ZnSc2S4 thiospinel, S vacancy by ML-HSE (remark: further charges may be stable) -> donor level (+/0) above E_v 1.5 eV